Estimated by a model fitted to DFT

ML-predicted HSE06 predicts that a N_O-O_i pair in alpha-quartz silicon dioxide (remark: shallow levels aren't counted) has a transition level above valence band (+2/+1) of 0.43 eV.
surrogate HSE06 gives Al on Ge's site next to In on Ge's site in diamond-cubic Ge in Fd-3m a binding energy (positive if they attract) (Al_Ge(-1) + In_Ge(-1) → Al_Ge–In_Ge(-2)) of -0.64 eV.
ML-estimated HSE06 gives a Mg_Si-S_C pair in 4H-silicon carbide a binding energy (positive if they attract) (between neutral defects) of 6.18 eV.
ML-estimated HSE06 gives Li on Al's site next to interstitial K in theta-Al2O3 in C2/m (remark: shallow levels aren't counted) a transition level above valence band (+1/0) of 0.71 eV.
ML-predicted HSE06 predicts that P on Hf's site next to interstitial H in monoclinic HfO2 in P21/c has a binding energy (positive if they attract) (P_Hf(+1) + H_i(+1) → P_Hf–H_i(+2)) of 0.51 eV.
ML-estimated HSE06 gives an Ag_Ga-Li_i pair in α-gallium(III) nitride (remark: shallow levels aren't counted) a transition level above valence band (0/-1) of 1.03 eV.
ML-HSE06 predicts that a N_O-O_Zr pair in monoclinic zirconium dioxide has a binding energy (positive if they attract) (Fermi level at the conduction band's bottom) of -0.29 eV.
ML-r²SCAN predicts that interstitial W (W_i) diffusion in diamond-cubic silicon (q = +2) has a migration barrier of 1.56 eV.
surrogate HSE06 gives a Ca_Ga-F_i pair in beta-gallium(III) oxide a binding energy (positive if they attract) (Ca_Ga(-1) + F_i(-1) → Ca_Ga–F_i(-2)) of 0.27 eV.
surrogate HSE06 predicts that As on O's site next to interstitial H in HfZrO4 in Pc (an ordered alloy) has a binding energy (positive if they attract) (between neutral defects) of 3.51 eV.
surrogate HSE06 predicts that a Ti_Ga-W_Ga pair in zincblende gallium antimonide in F-43m, No. 216 has a binding energy (positive if they attract) (Ti_Ga(+1) + W_Ga(+1) → Ti_Ga–W_Ga(+2)) of -0.12 eV.
ML-predicted HSE06 predicts that Si on N's site next to W on B's site in h-BN in P63/mmc (remark: shallow levels aren't counted) has a transition level above valence band (0/-1) of 4.89 eV.
ML-HSE06 gives interstitial Ru (Ru_i) diffusion in orthorhombic disilicon dinitride oxide (q = 0) a migration barrier of 0.69 eV.
surrogate HSE06 gives Ga on In's site next to W on In's site in zinc-blende InP in F-43m a binding energy (positive if they attract) (Ga_In(0) + W_In(0) → Ga_In–W_In(0)) of -0.02 eV.
ML-HSE06 predicts that a C_N-K_Al pair in wurtzite aluminum nitride has a binding energy (positive if they attract) (C_N(-1) + K_Al(-2) → C_N–K_Al(-3)) of -1.5 eV.
ML-estimated HSE06 gives a C_Ga-N_As pair in ZB gallium(III) arsenide a binding energy (positive if they attract) (C_Ga(0) + N_As(0) → C_Ga–N_As(0)) of 0.37 eV.